{"formula": "(310)-oriented RbTlGeS₃ surface", "sg": "#12", "xc": "ML-r²SCAN+rVV10", "specific surface energy [J/m2]": 0.25}